Output of a DFT surrogate (not calculations).

When Cu8Zn2Lu3Se8S5 (P2, monoclinic) is calculated with ML-DFT-HSE06, the estimated energy gap is 0.00 eV.

When InCuPS4 (I-4, tetragonal) is calculated with an ML model of an optimally tuned hybrid with spin-orbit coupling, the estimated energy gap is 2.77 eV.

We ran ML-DFT-HSE06 on PtOF2 (Cmc21, orthorhombic) and found that its estimated energy gap is 2.36 eV.

We ran ML-DFT-HSE06 on Mg3In6Sb4Se17S (R3m) and found that its estimated energy gap is 1.06 eV.

We ran ML-DFT-HSE06 on Cd2AgCl5 (Cmcm, orthorhombic) and found that its estimated energy gap is 3.17 eV.

We ran ML-DFT-HSE06 on Al10MgCa4C10 (P-3m1, trigonal) and found that its estimated energy gap is 1.34 eV.

We ran ML-evGW0 on Cd2SeS (I41/amd) and found that its estimated energy gap is 1.21 eV.

We ran ML-DFT-HSE06 on Ba2MgMo4O22Se4 (P1, triclinic) and found that its estimated energy gap is 2.60 eV.

We ran ML-DD-RSH-CAM with spin-orbit coupling on ordered In0.2Ga0.8Sb (Pmn21, orthorhombic) and found that its estimated energy gap is 0.51 eV.

When Y4Na2Ba3Rb3F18 (R-3m, rhombohedral) is calculated with ML-DFT-HSE06, the estimated energy gap is 0.00 eV.

We ran ML-DFT-HSE06 on Zn4SrRaO6 (Pna21, orthorhombic) and found that its estimated energy gap is 3.25 eV.

We ran ML-DFT-HSE06 on TlRbC2O6 (C2, monoclinic) and found that its estimated energy gap is 3.24 eV.

When Ca3Te2 (R-3m, rhombohedral) is calculated with ML-DFT-HSE06, the estimated energy gap is 0.00 eV.

When Ir2Rh (C2/m, monoclinic) is calculated with ML-DFT-HSE06, the estimated energy gap is 0.00 eV.

When RbZn2AsH2 (P21/m) is calculated with ML-DFT-HSE06, the estimated energy gap is 2.69 eV.

When WAlDyO6 (Pna21, orthorhombic) is calculated with ML-DFT-HSE06 (remark: 4f levels left out), the estimated energy gap is 4.79 eV.

We ran ML-DFT-HSE06 on TmMg2Sc3O8 (R3m) (remark: 4f levels left out) and found that its estimated energy gap is 5.65 eV.

We ran ML-DFT-HSE06 on Sc3PuSr4O12 (C2, monoclinic) and found that its estimated energy gap is 3.30 eV.

When Mn2Ti3W(AsO4)6 (R3) is calculated with ML-DFT-HSE06, the estimated energy gap is 2.01 eV.

We ran ML-DFT-HSE06 on UBe15Ag16Te24Se8 (P1, triclinic) and found that its estimated energy gap is 0.37 eV.

We ran ML-HSEsol on Au3Pt2ZrO6 (C2/m, monoclinic) and found that its estimated energy gap is 0.00 eV.

We ran ML-DFT-HSE06 on CuMn4Li3P4 (Pccm, orthorhombic) and found that its estimated energy gap is 1.07 eV.

When Sc2EuS4 (Pnma, orthorhombic) is calculated with ML-DFT-HSE06, the estimated energy gap is 1.25 eV.

We ran ML-QSGW on dititanium trisulfide (Ti2S3) (R-3c, rhombohedral) and found that its estimated energy gap is 0.65 eV.

We ran ML-DFT-HSE06 on Bi2AcNa3S6 (C2/m, monoclinic) and found that its estimated energy gap is 2.94 eV.

When SbTiTe3 (R-3, rhombohedral) is calculated with ML-HSE06 with spin-orbit coupling, the estimated energy gap is 0.40 eV.

When Dy2ZnCdAs2O2 (P63) is calculated with ML-DFT-HSE06 (remark: 4f levels left out), the estimated energy gap is 1.61 eV.

When CaCd15Hg8Mg8Te32 (P-4, tetragonal) is calculated with ML-HSEsol, the estimated energy gap is 1.48 eV.

When ordered Ba0.5Sr0.5Au2O4 (I-4, tetragonal) is calculated with ML-DFT-HSE06, the estimated energy gap is 3.20 eV.

When CaDy2Ta2WN6 (C2221) is calculated with ML-DD-r2SCANH with spin-orbit coupling (remark: 4f levels left out), the estimated energy gap is 0.71 eV.

When Ag5CsTe3 (P42/mnm, tetragonal) is calculated with ML-HSEsol, the estimated energy gap is 0.45 eV.

We ran ML-DFT-HSE06 on CoO3CF (P-1, triclinic) and found that its estimated energy gap is 2.76 eV.